Surrogate-model predictions for materials that may not exist (not calculations)

[ML-r²SCANh] orthorhombic Li2Ti5S3O20 (Pnc2, #30) (remark: without LO-TO splitting): highest-frequency Γ mode without LO–TO splitting = 1231 cm^-1
[ML-r²SCAN] monoclinic ZnSnSiO5 (P21/c, #14): G = 61 GPa
[ML-r²SCAN+rVV10] Rh (001) on top of WSi2 (101) (remark: this method failed a lab check): reversible work per unit area to separate the interface into two free surfaces = 5.1 J m-2
[ML-r²SCAN] a-HfInTeSe (atomic ratio Hf:In:Te:Se = 25:23:7:45) (remark: a learned potential made the glass): static relative permittivity εr = 24